These calculated values have been blurred a little, so none is exact

Ga2O3 [C2/m], Ti_Ga–V_Ga complex, q = -2, β-phase | approximate r2SCAN | rate-limiting migration barrier (along [0 1 0]) 2.2 eV
WS2, +1 state of H atom at an interstitial site, bulk 2H | approximate HSE06 | rate-limiting migration barrier (within the (0 0 1) plane) 0.54 eV
cubic BN, interstitial Ag with charge 0, unpaired electrons: 1 | approximate r2SCAN | long-range migration barrier (in all three dimensions) 2.61 eV
fcc Cu, N(i) | approximate r2SCAN | kinetic barrier to long-range diffusion (in all three dimensions) 1.43 eV
TiO2 [I41/amd], vacancy-mediated Mg_Ti (V_Ti partner) in the -6 charge state, anatase | approximate r2SCAN (remark: The guest and the vacancy have formal charges of one sign, so they may repel, and be kept together only by the definition) | migration barrier (along [0 1 0]) 2.15 eV
zinc-blende GaAs, Se(As) diffusing via V(As) [-2] | approximate r2SCAN | diffusion barrier (in all three dimensions) 2.66 eV
GeO2 [P3121], Ti interstitial in charge state +2, α-quartz | approximate r2SCAN (remark: At the highest saddle the closed shell isn't the lowest electronic state) | migration enthalpy (in all three dimensions) 2.94 eV
SiC, diffusing Mn interstitials carrying total charge +2, 3C, unpaired electrons: 5 | approximate r2SCAN | long-range migration barrier (in all three dimensions) 2.28 eV
zinc-blende AlAs, Fe_Al–V_Al pair in the -3 charge state, unpaired electrons: 5 | approximate r2SCAN | kinetic barrier to long-range diffusion (in all three dimensions) 1.24 eV
Au, substitutional Ga on the Au sublattice diffusing with a Au vacancy, fcc | approximate r2SCAN | activation energy for migration (in all three dimensions) 0.21 eV
Si, interstitially diffusing Sn carrying total charge +2, diamond-cubic | approximate r2SCAN | migration barrier (in all three dimensions) 1.45 eV
LaAlO3 [R-3c], Br migration by the interstitial mechanism, rhombohedral, charge -1 | approximate HSE06 | migration barrier (in all three dimensions) 1.46 eV
zinc-blende GaP, As atom at an interstitial site [+1] | approximate r2SCAN | rate-limiting migration barrier (in all three dimensions) 0.92 eV
ZrSiO4 [I41/amd], C interstitial in charge state -2, zircon-type | approximate r2SCAN | long-range migration barrier (along [1 0 0]) 1.45 eV
bcc Ta, mobile interstitial C | approximate r2SCAN | migration energy (in all three dimensions) 1.27 eV
zinc-blende ZnTe, +1 state of mobile interstitial Fe, unpaired electrons: 3 | approximate r2SCAN (remark: The search reached its limit of time before it had tried every likely hop, so a lower path is likelier than usual) | rate-limiting migration barrier (in all three dimensions) 0.01 eV